A fitted model's guesses for known or invented materials:

crystal & method & remark & Young's modulus [GPa] \\
\hline
non-crystalline GeSbSe (atomic ratio Ge:Sb:Se = 19:43:38) & ML-r²SCAN+rVV10 & a learned potential made the glass & 27.2 \\
non-crystalline BC (atomic ratio B:C = 47:53, mass density 2.099 g cm⁻³) & ML-r²SCAN+rVV10 & a learned potential made the glass & 237 \\
non-crystalline TaSbTeSe (atomic ratio Ta:Sb:Te:Se = 17:25:16:42) & ML-r²SCAN+rVV10 & a learned potential made the glass & 27.2 \\
non-crystalline GeAsTe (atomic ratio Ge:As:Te = 22:40:38) & ML-r²SCAN+rVV10 & a learned potential made the glass & 24.8 \\